Estimated by a model fitted to DFT

According to surrogate HSE06, interstitial nitrogen diffusion in cadmium telluride (F-43m, no. 216) (zinc-blende, q = +1) has a migration barrier of 1.02 eV.
According to surrogate HSE06, interstitial arsenic diffusion in zirconium dioxide (P21/c, no. 14) (monoclinic, q = +1) has a migration barrier of 2.74 eV.
According to surrogate r2SCAN, diffusion of nickel-site lutetium via nickel vacancies in nickel monosilicide (Pnma, no. 62) (orthorhombic) has a migration barrier of 2.55 eV.
At the ML-r2SCAN level, interstitial sulfur diffusion in zinc telluride (F-43m, no. 216) (zinc-blende, q = +2) shows a migration barrier of 0.68 eV.
At the ML-estimated HSE06 level, diffusion of silicon-site potassium via silicon vacancies in silicon carbide (P63mc, no. 186) (4H, q = -1) shows a migration barrier of 4.35 eV.
According to ML-r2SCAN, interstitial iodine diffusion in hafnium orthosilicate (I41/amd, no. 141) (zircon-type, q = -1) has a migration barrier of 0.26 eV.
According to estimated r2SCAN, diffusion of oxygen-site fluorine via oxygen vacancies in titania (P42/mnm, no. 136) (rutile, q = +1) has a migration barrier of 1.8 eV.
According to estimated r2SCAN, interstitial boron diffusion in tungsten diselenide (P63/mmc, no. 194) (bulk 2H, q = -1) has a migration barrier of 1.25 eV.
At the surrogate HSE06 level, P migration by the vacancy mechanism in MgO (Fm-3m) (rock-salt, on O's site, paired with a vacancy of O, charge +1) shows a migration barrier of 3.09 eV.
According to estimated HSE06, interstitial bromine diffusion in boron nitride (F-43m, no. 216) (zinc-blende, q = -1) has a migration barrier of 2.48 eV.
According to estimated HSE06, interstitial potassium diffusion in germanium (Fd-3m, no. 227) (diamond-cubic, q = +1) has a migration barrier of 1.38 eV.
According to estimated r2SCAN, Sn migration by the interstitial mechanism in GaP (F-43m) (zinc-blende, charge +2) has a migration barrier of 1.35 eV.
At the estimated r2SCAN level, diffusion of oxygen-site silicon via oxygen vacancies in hafnia (P21/c, no. 14) (monoclinic, q = +2) shows a migration barrier of 2.71 eV.
According to estimated r2SCAN, diffusion of nitrogen-site zinc via nitrogen vacancies in zirconium mononitride (Fm-3m, no. 225) (rock-salt) has a migration barrier of 3.7 eV.
At the ML-HSE06 level, interstitial beryllium diffusion in silicon nitride (P63/m, no. 176) (β-phase, q = 0) shows a migration barrier of 0.63 eV.
At the ML-estimated r2SCAN level, Zn migration by the interstitial mechanism in Al2O3 (R-3c) (corundum, charge 0) shows a migration barrier of 1.45 eV.
At the estimated r2SCAN level, N migration by the interstitial mechanism in ZrSiO4 (I41/amd) (zircon-type, charge +1) shows a migration barrier of 1.76 eV.
According to estimated r2SCAN, interstitial antimony diffusion in yttrium aluminum garnet (Ia-3d, no. 230) (garnet, q = +3) has a migration barrier of 1.35 eV.
At the ML-r2SCAN level, interstitial selenium diffusion in boron arsenide (F-43m, no. 216) (zinc-blende, q = 0) shows a migration barrier of 1.6 eV.
According to ML-estimated r2SCAN, diffusion of molybdenum-site beryllium via molybdenum vacancies in molybdenum (Im-3m, no. 229) (bcc) has a migration barrier of 1.31 eV.
According to ML-predicted HSE06, Sb migration by the vacancy mechanism in In2O3 (Ia-3) (bixbyite, on In's site, paired with a vacancy of In, charge -1) has a migration barrier of 2.84 eV.
At the ML-estimated r2SCAN level, diffusion of gallium-site cadmium via gallium vacancies in gallium(III) nitride (P63mc, no. 186) (wurtzite, q = -4) shows a migration barrier of 2.19 eV.
At the surrogate r2SCAN level, interstitial tantalum diffusion in zinc(II) selenide (F-43m, no. 216) (zinc-blende, q = 0) shows a migration barrier of 1.04 eV.
According to ML-r2SCAN, interstitial germanium diffusion in zinc sulphide (F-43m, no. 216) (zinc-blende, q = +4) has a migration barrier of 1.87 eV.